Q: What does ML-r2SCAN give for K₂SrF₄ [I4/mmm] (remark: without LO-TO splitting)?
A: The highest phonon wavenumber at q = 0 (without LO–TO splitting) is 359 cm⁻¹.

Task: estimate the ML-HSE06 result for a-(SiO₂)₀.₈₁(Al₂O₃)₀.₁₁₉(Y₂O₃)₀.₀₇₁ (remark: a learned potential made the glass).
Answer: predicted gap with tail states 5.9 eV

Task: estimate the ML-HSE06 result for the (121) surface of PuCuS2 [Pnma] (from the bulk band edges).
Answer: valence band maximum below the vacuum level 5.4 eV

Q: What does ML-r2SCAN give for AlGaAu3 [R-3m]?
A: The bulk elastic modulus is 107 GPa.

Q: What does ML-r2SCAN+rVV10 give for amorphous Si72H19N9 at 2.060 g/cm³ (remark: a learned potential made the glass)?
A: The formation energy E_f is 0.1 eV atom⁻¹.

Task: estimate the ML-r2SCAN+rVV10 result for monolayer HfSe₂ in contact with TaS₂.
Answer: unrelaxed work of separation W_sep 0.3 J m⁻²

Task: estimate the ML-PBEsol result for Y₁₅Zr₂Co₇Sb₃As₂ [C2].
Answer: electron-phonon resistivity at 300 K 215 μΩ-cm

Q: What does ML-r2SCAN give for the BaMg₁₅Cu₈S₈Se₁₆(101̄) surface [P1]?
A: The surface energy γ is 0.5 J m⁻².